Machine-learning estimates:

Q: What does ML-r2SCAN+rVV10 give for Co1 Sn1 Te4 (P1, #1)?
A: The E<sub>f</sub> is -0.1 eV atom⁻¹.

Q: What does ML-r2SCAN+rVV10 give for Cl6 In1 K2 Na1 (R3, #146)?
A: The E<sub>f</sub> is -2.0 eV atom⁻¹.

Task: estimate the ML-r²SCAN result for Cu7 Sn4 (Pm, #6).
Answer: E<sub>f</sub> 0.0 eV atom⁻¹

Q: What does ML-r2SCAN+rVV10 give for Bi2 S1 Te3 (R-3m, #166)?
A: The E<sub>f</sub> is -0.2 eV atom⁻¹.

Task: estimate the ML-r2SCAN+rVV10 result for Cd4 S1 Se3 (R3m, #160).
Answer: E<sub>f</sub> -0.7 eV atom⁻¹

Task: estimate the ML-r²SCAN result for F4 Lu2 O1 (Pmc2<sub>1</sub>, #26).
Answer: E<sub>f</sub> -3.9 eV atom⁻¹

Q: What does ML-r2SCAN+U give for O6 Ti2 W1 (P4<sub>2</sub>/mnm, #136)?
A: The E<sub>f</sub> is -2.9 eV atom⁻¹.

Q: What does ML-r²SCAN give for Cu1 Ge8 La4 (Pmm2, #25)?
A: The E<sub>f</sub> is -0.7 eV atom⁻¹.